compound; method; remark; work of adhesion (Wad) [J m⁻²]
bilayer AgTaCl6; ML-r2SCAN+rVV10; this method failed a lab check; 0.216
two-layer NbTe2; ML-r2SCAN+rVV10; this method failed a lab check; 0.452
bilayer TaF4; ML-r2SCAN+rVV10; this method failed a lab check; 0.444
two-layer NbTe4I; ML-r2SCAN+rVV10; this method failed a lab check; 0.284
two-layer CrO2F2; ML-r2SCAN+rVV10; this method failed a lab check; 0.248
two-layer GeNiTe3; ML-r2SCAN+rVV10; this method failed a lab check; 0.360
two-layer TiBr2; ML-r2SCAN+rVV10; this method failed a lab check; 0.201
bilayer V3Se4; ML-r2SCAN+rVV10; this method failed a lab check; 0.352